Estimates for ideal, clean interfaces

Within surrogate r2SCAN+rVV10, aluminum(100) [Fm3̄m] on top of MnPd(101) [P4/mmm] is found to have a work of separation of 3.3 J/m².
rhodium silicide (100) [P2₁3] on top of AgScO₂(011̄2) [R3̄m] was studied in surrogate r2SCAN+rVV10 (remark: this method failed a lab check: work of separation), where its work of separation equals 1.64 J/m².